{"formula": "Au3InSb2", "sg": "Cmcm", "xc": "ML-DFT-r2SCAN", "total solar absorptance of an opaque surface [%]": 26}
{"formula": "La6In5Sn", "sg": "Immm", "xc": "ML-DFT-r2SCAN", "total solar absorptance of an opaque surface [%]": 39}
{"formula": "hexagonal Mg₃Ag₅Ge", "sg": "P6₃/mcm, #193", "xc": "ML-DFT-r2SCAN", "total solar absorptance of an opaque surface [%]": 23}
{"formula": "cubic NbNi₄Zn", "sg": "F4̄3m, #216", "xc": "ML-DFT-r2SCAN", "total solar absorptance of an opaque surface [%]": 37}
{"formula": "orthorhombic La₂AlSb", "sg": "Cmcm, #63", "xc": "ML-r2SCAN+rVV10", "total solar absorptance of an opaque surface [%]": 57}
{"formula": "tetragonal Sc₆NiSn", "sg": "P4/mmm, #123", "xc": "ML-DFT-r2SCAN", "total solar absorptance of an opaque surface [%]": 47}
{"formula": "La3Rh2Ge3", "sg": "Cmcm", "xc": "ML-DFT-r2SCAN", "total solar absorptance of an opaque surface [%]": 49}
{"formula": "tetragonal Y₂IrPt₃Si₄", "sg": "P4̄m2, #115", "xc": "ML-DFT-r2SCAN", "total solar absorptance of an opaque surface [%]": 48}
{"formula": "Ti2Ni7", "sg": "P-31m", "xc": "ML-DFT-r2SCAN", "total solar absorptance of an opaque surface [%]": 37}
{"formula": "orthorhombic Sr₃Zn₉Pd₂", "sg": "Immm, #71", "xc": "ML-DFT-r2SCAN", "total solar absorptance of an opaque surface [%]": 29}
{"formula": "Ni7GaSb2", "sg": "I4/mmm", "xc": "ML-DFT-r2SCAN", "total solar absorptance of an opaque surface [%]": 34}
{"formula": "hexagonal SrRh₂Au₃", "sg": "P6/mmm, #191", "xc": "ML-DFT-r2SCAN", "total solar absorptance of an opaque surface [%]": 39}
{"formula": "orthorhombic BiS₅", "sg": "Cmcm, #63", "xc": "ML-r2SCAN+rVV10", "total solar absorptance of an opaque surface [%]": 62}
{"formula": "orthorhombic Y₂Ru₃Si", "sg": "Fmmm, #69", "xc": "ML-DFT-r2SCAN", "total solar absorptance of an opaque surface [%]": 39}
{"formula": "Sc2Ag2Ga3", "sg": "C2/m", "xc": "ML-DFT-r2SCAN", "total solar absorptance of an opaque surface [%]": 41}
{"formula": "tetragonal Ca₂PtAg₃Al₄", "sg": "P4̄m2, #115", "xc": "ML-DFT-r2SCAN", "total solar absorptance of an opaque surface [%]": 26}
{"formula": "monoclinic Ti₄Zr₅In₂", "sg": "C2/m, #12", "xc": "ML-DFT-r2SCAN", "total solar absorptance of an opaque surface [%]": 40}
{"formula": "tetragonal CeMgSn", "sg": "I4/mmm, #139", "xc": "ML-DFT-r2SCAN", "total solar absorptance of an opaque surface [%]": 52}
{"formula": "tetragonal Zr₅Ba₂In", "sg": "I4/mcm, #140", "xc": "ML-DFT-r2SCAN", "total solar absorptance of an opaque surface [%]": 41}
{"formula": "AlNbZn4", "sg": "F-43m", "xc": "ML-DFT-r2SCAN", "total solar absorptance of an opaque surface [%]": 45}
{"formula": "tetragonal V₃CoRu₂", "sg": "P4/mmm, #123", "xc": "ML-DFT-r2SCAN", "total solar absorptance of an opaque surface [%]": 39}
{"formula": "tetragonal Li₂Ca₂Np₃O₁₀", "sg": "I4/mmm, #139", "xc": "ML-DFT-r2SCAN", "total solar absorptance of an opaque surface [%]": 85}
{"formula": "monoclinic Sc₂NiGe₃", "sg": "Cm, #8", "xc": "ML-DFT-r2SCAN", "total solar absorptance of an opaque surface [%]": 41}
{"formula": "tetragonal Zr₄AlRhSe₈", "sg": "P4₂/mcm, #132", "xc": "ML-DFT-r2SCAN", "total solar absorptance of an opaque surface [%]": 61}
{"formula": "SiSn3Rh4S12", "sg": "P4/mmm", "xc": "ML-r2SCAN+rVV10", "total solar absorptance of an opaque surface [%]": 62}
{"formula": "monoclinic La₃Fe₂Ge₂Ir₂Pt", "sg": "Pm, #6", "xc": "ML-DFT-r2SCAN", "total solar absorptance of an opaque surface [%]": 47}
{"formula": "hexagonal Sc₆FeZn₂", "sg": "P6̄2m, #189", "xc": "ML-DFT-r2SCAN", "total solar absorptance of an opaque surface [%]": 45}
{"formula": "tetragonal Sc₂RhOs₂", "sg": "P4/mbm, #127", "xc": "ML-DFT-r2SCAN", "total solar absorptance of an opaque surface [%]": 40}
{"formula": "cubic ScHfPtCu", "sg": "F4̄3m, #216", "xc": "ML-DFT-r2SCAN", "total solar absorptance of an opaque surface [%]": 42}
{"formula": "tetragonal Mg₂RhAl", "sg": "P4/mmm, #123", "xc": "ML-DFT-r2SCAN", "total solar absorptance of an opaque surface [%]": 32}
{"formula": "orthorhombic Ag₃Au₂Ga₃", "sg": "Cmcm, #63", "xc": "ML-DFT-r2SCAN", "total solar absorptance of an opaque surface [%]": 24}
{"formula": "Ag2HgGeTe2Se2", "sg": "Fmm2", "xc": "ML-r2SCAN+rVV10", "total solar absorptance of an opaque surface [%]": 69}